Estimated by a model fitted to DFT

[ML-HSE06 hybrid DFT] 3C-CSi (F-43m), Y–Mn defect pair (Y_Si–Mn_i): pairing energy for (Y_Si–Mn_i)[+] formed from Y_Si[-] + Mn_i[2+] (isolated defects minus complex) = 1.65 eV
[ML-estimated HSE06 hybrid DFT] α-quartz GeO2 (P3121), vacancy of O next to interstitial C (remark: shallow levels aren't counted): E(-/0) - E_VBM = 4.78 eV
[ML-HSE06 hybrid DFT] hexagonal La2O3 (P-3m1), C on La's site next to a vacancy of O: pairing energy for neutral pair from neutral constituents (isolated defects minus complex) = 1.9 eV
[ML-predicted HSE06 hybrid DFT] monoclinic ZrO2 (P21/c), La on Zr's site next to interstitial Cr (remark: shallow levels aren't counted): E(2+/3+) - E_VBM = 0.34 eV
[ML-predicted HSE06 hybrid DFT] GaInO4Zn (P2/m), Zr–F defect pair (Zr_Zn–F_i), ordered mixed crystal: pairing energy for Fermi level in the middle of the gap (isolated defects minus complex) = 1.07 eV
[ML-estimated r2SCAN meta-GGA] zircon-type HfO4Si (I41/amd), Nb interstitial migration, q = +1: migration barrier = 0.81 eV
[ML-HSE06 hybrid DFT] anatase O2Ti (I41/amd), Cu–Ni defect pair (Cu_i–Ni_i): pairing energy for neutral pair from neutral constituents (isolated defects minus complex) = 0.24 eV
[ML-HSE06 hybrid DFT] alpha-Al2O3 (R-3c), C–K defect pair (C_Al–K_i) (remark: shallow levels aren't counted): E_CBM - E(2+/3+) = 7.82 eV
[estimated HSE06 hybrid DFT] ZnO (P63mc), La migration by the vacancy mechanism, wurtzite, on Zn's site, paired with a vacancy of Zn, charge -1: migration barrier = 1.7 eV
[estimated HSE06 hybrid DFT] 2H-Se2W, Cl–Mg defect pair (ClSe–MgW): pairing energy for (Cl_Se–Mg_W)[-] formed from Cl_Se[+] + Mg_W[2-] (isolated defects minus complex) = 1.72 eV
[ML-predicted HSE06 hybrid DFT] hexagonal GaN, Mg–H defect pair (Mg_Ga–H_i): pairing energy for (Mg_Ga–H_i)[0] formed from Mg_Ga[-] + H_i[+] (isolated defects minus complex) = 1.12 eV
[ML-HSE06 hybrid DFT] zincblende BN, Hf–H defect pair (Hf_B–H_i) (remark: shallow levels aren't counted): E(0/2+) - E_VBM = 2.8 eV
[ML-estimated HSE06 hybrid DFT] diamond (C), Ga–Mg defect pair (GaC–MgC): pairing energy for neutral pair from neutral constituents (isolated defects minus complex) = 4.69 eV
[ML-HSE06 hybrid DFT] m-HfO2, La–Fe defect pair (La_Hf–Fe_i) (remark: shallow levels aren't counted): E(2-/-) - E_VBM = 5.56 eV
[ML-estimated HSE06 hybrid DFT] bixbyite In2O3, Si–N defect pair (Si_In–N_i) (remark: shallow levels aren't counted): E(0/+) - E_VBM = 1.89 eV
[ML-HSE06 hybrid DFT] wurtzite AlN (P63mc), Ga–H defect pair (Ga_Al–H_i): pairing energy for (Ga_Al–H_i)[+] formed from Ga_Al[0] + H_i[+] (isolated defects minus complex) = 0.16 eV
[estimated HSE06 hybrid DFT] ordered Hf0.5Zr0.5O2 (Pc), Ca–Fe defect pair (CaZr–FeHf), ordered mixed crystal (remark: shallow levels aren't counted): E(5-/4-) - E_VBM = 5.57 eV
[ML-predicted HSE06 hybrid DFT] c-Si, Fe–K defect pair (Fe_i–K_i): pairing energy for Fermi level in the middle of the gap (isolated defects minus complex) = 0.02 eV
[ML-estimated HSE06 hybrid DFT] quartz (O2Si) (P3221), Ga–Ge defect pair (GaO–GeSi): pairing energy for (Ga_O–Ge_Si)[+] formed from Ga_O[+] + Ge_Si[0] (isolated defects minus complex) = 1.14 eV
[ML-HSE06 hybrid DFT] diamond-cubic Ge (Fd-3m), O–Cl defect pair (O_Ge–Cl_i) (remark: shallow levels aren't counted): E_CBM - E(0/+) = 0.33 eV
[estimated HSE06 hybrid DFT] C-type O3Y2, complex formed by an interstitial vanadium atom and an Y interstitial (remark: shallow levels aren't counted): E(0/+) - E_VBM = 4.98 eV
[ML-estimated HSE06 hybrid DFT] zincblende AsGa, C–Ta defect pair (CAs–TaGa): pairing energy for (C_As–Ta_Ga)[-] formed from C_As[-] + Ta_Ga[0] (isolated defects minus complex) = 0.12 eV
[ML-estimated HSE06 hybrid DFT] zincblende CdTe, C–F defect pair (C_Cd–F_i): pairing energy for (C_Cd–F_i)[-] formed from C_Cd[0] + F_i[-] (isolated defects minus complex) = 0.37 eV
[estimated HSE06 hybrid DFT] zincblende GaP, Be–Cl defect pair (Be_Ga–Cl_i): pairing energy for (Be_Ga–Cl_i)[2-] formed from Be_Ga[-] + Cl_i[-] (isolated defects minus complex) = -0.06 eV